Estimates for ideal, clean interfaces

Compound & Method & Remark & Work of separation [J/m²] \\
\hline
Pt(001) on Si-ended RuSi(111) (caesium chloride structure) & ML-predicted r2SCAN+rVV10 & this method has passed no lab check, and failed one on pairs that react & 4.57 \\
hexagonal scandium diboride (11$\bar{2}$0) grown on tetragonal dicobalt boride (211) & ML-predicted r2SCAN+rVV10 & - & 4.16 \\